{"formula": "La0.5Bi0.5ScO3/K0.5Na0.5Ta0.25Nb0.75O3 heterostructure, (001) orientation, at the in-plane lattice constant of SrTiO3", "xc": "an ML model of a dielectric-dependent hybrid + spin-orbit coupling", "remark": "this method failed a lab check", "barrier height for holes going from La0.5Bi0.5ScO3 to K0.5Na0.5Ta0.25Nb0.75O3 [eV]": 1.07}
{"formula": "β-AlIn0.25Ga0.75O3/β-AlGaO3 heterostructure, (010) orientation, at the in-plane lattice constant of β-Al0.25Ga1.75O3", "xc": "an ML model of a dielectric-dependent hybrid + spin-orbit coupling", "remark": "this method failed a lab check", "barrier height for holes going from β-AlIn0.25Ga0.75O3 to β-AlGaO3 [eV]": -0.07}
{"formula": "BiAl0.5Sc0.5O3/sodium antimonate heterostructure, (001) orientation, at the in-plane lattice constant of BiAl0.5Sc0.5O3", "xc": "an ML model of a dielectric-dependent hybrid + spin-orbit coupling", "remark": "this method failed a lab check", "barrier height for holes going from BiAl0.5Sc0.5O3 to NaSbO3 [eV]": 1.76}
{"formula": "BaHf0.75Ti0.25O3/barium stannate heterostructure, (001) orientation, at the in-plane lattice constant of Ba0.5Pb0.5SnO3", "xc": "an ML model of a dielectric-dependent hybrid + spin-orbit coupling", "remark": "this method failed a lab check", "barrier height for holes going from BaHf0.75Ti0.25O3 to BaSnO3 [eV]": 0.27}